Machine-learning estimates, not calculations

We ran ML-HSE06 on the As-H pair (As_C–H_i) in 4H-SiC (remark: shallow levels aren't counted) and found that its transition level above valence band (+2/0) is 1.21 eV.
When the As-C pair (As_O–C_Al) in α-Al2O3 [R-3c, No. 167] is calculated with estimated HSE06 (remark: shallow levels aren't counted), the transition level above valence band (+6/+4) is 0.02 eV.
We ran estimated HSE06 on the S-Se pair (S_O–Se_O) in ZnO (remark: shallow levels aren't counted) and found that its transition level above valence band (+1/0) is 0.59 eV.
We ran surrogate HSE06 on the C-Cr pair (C_O–Cr_i) in monoclinic HfO2 [P2_1/c, No. 14] (remark: shallow levels aren't counted) and found that its transition level above valence band (+4/+2) is 2.17 eV.
We ran ML-estimated HSE06 on the Ag-Ga pair (Ag_Al–Ga_Al) in AlN (remark: shallow levels aren't counted) and found that its transition level above valence band (-1/-2) is 2.28 eV.